Machine-learning estimates for real and hypothetical materials (not first-principles results)

[ML-r2SCAN+rVV10] amorphous Ir72In18Al10 oxide (remark: a learned potential made the glass): modulus of elasticity = 94 GPa
[ML-r²SCAN] RaBr2 (radium dibromide) (space group P4/n, no. 85), (211) face: valence band maximum below the vacuum level = 6.5 eV
[ML-r²SCAN] amorphous Ta79Al21 oxide (remark: a learned potential made the glass): static dielectric constant ε0 = 15
[ML-r2SCAN+rVV10 with HSE06 band edges] cubic PbSe (111) grown on tetragonal Th2N2Te (101): valence band offset of PbSe with respect to Th2N2Te = 0.1 eV
[ML-r²SCAN] Zr4Na2O (space group Fd-3m, no. 227), (100) face: γ_surf = 0.8 J/m²
[ML-r2SCAN+U] Ca2Mn(OAg)6 (space group P21/c, no. 14): me* = 0.5 mₑ
[ML-HSE] half-Heusler ZrRhSb, C_Sb (remark: further charges may be stable): (0/−1) defect level above the top of the valence band = 0.3 eV
[ML-r2SCAN+rVV10] C13H15FP2O2 (space group C2/c, no. 15): me* = 5 mₑ